Estimated by a model fitted to DFT

ML-r2SCAN+rVV10 predicts that MoO2(10-1) (P21/c)/Ni3Si(111) (Pm-3m) has a work per unit area to separate the interface into two free surfaces of 1.73 J/m2. ML-r2SCAN+rVV10 gives Fm-3m ZrN(100) on P4/nmm SrHCl(001) (remark: this method failed a lab check: work of separation) a work per unit area to separate the interface into two free surfaces of 0.44 J/m2. ML-r2SCAN+rVV10 predicts that Sr4As2O(001) (I4/mmm)/GdVO4(110) (I41/amd) has a work per unit area to separate the interface into two free surfaces of 0.85 J/m2. ML-r2SCAN+rVV10 predicts that ZnSe(110) (F-43m)/CoCr2O4(110) (Fd-3m) has a work per unit area to separate the interface into two free surfaces of 1.12 J/m2. ML-r2SCAN+rVV10 gives TbHg(110) (Pm-3m)/IrGe(001) (Pnma) a work per unit area to separate the interface into two free surfaces of 2.84 J/m2. ML-r2SCAN+rVV10 gives Lu(10-11) (P63/mmc)/TbZn(110) (Pm-3m) a work per unit area to separate the interface into two free surfaces of 2.4 J/m2. ML-r2SCAN+rVV10 predicts that LaRh2(100) (Fd-3m)/ScB2(11-20) (P6/mmm) has a work per unit area to separate the interface into two free surfaces of 3.94 J/m2. ML-r2SCAN+rVV10 gives Cu3Al(100) (Pmmn)/SrCO3(001) (Pnma) (remark: this method failed a lab check: work of separation) a work per unit area to separate the interface into two free surfaces of 0.51 J/m2. ML-r2SCAN+rVV10 predicts that Ti2AlN(0001) (P63/mmc)/Pt2Si(101) (I4/mmm) has a work per unit area to separate the interface into two free surfaces of 4.39 J/m2. ML-r2SCAN+rVV10 predicts that Ag(100) (Fm-3m)/Si3N4(10-10) (P63/m) (remark: this method failed a lab check: work of separation) has a work per unit area to separate the interface into two free surfaces of 1.51 J/m2. ML-r2SCAN+rVV10 predicts that BaSb2O6(11-20) (P-31m)/Tm2O2S(01-11) (P-3m1) has a work per unit area to separate the interface into two free surfaces of 1.14 J/m2. ML-r2SCAN+rVV10 predicts that MoGe2(101) (Pnma)/Bi2O2Se(112) (I4/mmm) (remark: this method failed a lab check: work of separation) has a work per unit area to separate the interface into two free surfaces of 1.22 J/m2.